Machine-learning estimates, not calculations

{"compound": "Pt2Ge(10-10) (P-62m) with a Ni(110) (Fm-3m) overlayer", "method": "ML-predicted r2SCAN+rVV10", "work of separation [J/m²]": 3.71}
{"compound": "Ge2As2Te5(0001) (P-3m1) with a LaGa2(0001) (P6/mmm) overlayer", "method": "ML-predicted r2SCAN+rVV10", "remark": "this method failed a lab check: work of separation", "work of separation [J/m²]": 2.22}
{"compound": "ThSe(100) (Fm-3m) with a Ti4O5(001) (I4/m) overlayer", "method": "ML-predicted r2SCAN+rVV10", "work of separation [J/m²]": 1.06}
{"compound": "Ti(10-10) (P6_3/mmc) with a MnAs(10-10) (P6_3/mmc) overlayer", "method": "ML-predicted r2SCAN+rVV10", "work of separation [J/m²]": 3.34}
{"compound": "LiPd(10-10) (P-6m2) with a Cu2GeTe3(010) (Imm2) overlayer", "method": "ML-predicted r2SCAN+rVV10", "work of separation [J/m²]": 1.52}
{"compound": "TaC(100) (Fm-3m) with a ZrB2(0001) (P6/mmm) overlayer", "method": "ML-predicted r2SCAN+rVV10", "work of separation [J/m²]": 3.79}
{"compound": "La2Sn2O7(100) (Fd-3m) with a RbI(100) (Fm-3m) overlayer", "method": "ML-predicted r2SCAN+rVV10", "work of separation [J/m²]": 0.84}
{"compound": "Fm-3m Co(111) on Pnma BaBr2(101)", "method": "ML-predicted r2SCAN+rVV10", "remark": "this method failed a lab check: work of separation", "work of separation [J/m²]": 0.63}